Calculated results with some random noise added

Crystal & Symmetry & Case & Theory & Remark & Result \\
\hline
β-silicon nitride & - & Si-site B neighboring Si-site B & approximate HSE & the host may rearrange around B_Si–B_Si(0) & transition level ε(0/-) measured down from the CBM 3.95 eV \\
w-aluminum nitride & - & Al-site Be neighboring Al-site Be & approximate HSE & the host may rearrange around Be_Al–Be_Al(+1) & transition level ε(+/-) measured down from the CBM 4.44 eV \\
monoclinic gallium oxide & - & Ga-site Li neighboring Ga-site Hf & approximate HSE & - & transition level ε(+/0) measured down from the CBM 2.83 eV \\
polar orthorhombic hafnium oxide & #29 & Hf-site Si neighboring O-site F & approximate HSE & - & transition level ε(+/-) measured down from the CBM 1.33 eV \\